Estimated by a model fitted to DFT

anti-rutile-type Ti2N (110) covered by Zn (0001)
functional: ML-r2SCAN+rVV10
remark: this method has passed no lab check, and failed one on pairs that react
ideal work of separation: 2.77 J/m2